A fitted model's guesses for known or invented materials (not simulated directly)

[ML-r2SCAN] Pt3Sn (space group P63/mmc): density of states at the Fermi energy including spin-orbit interaction = 0.366 per eV per atom
[ML-r2SCAN] Mg3Co8Sn (space group #160): density of states at the Fermi energy including spin-orbit interaction = 0.82 per eV per atom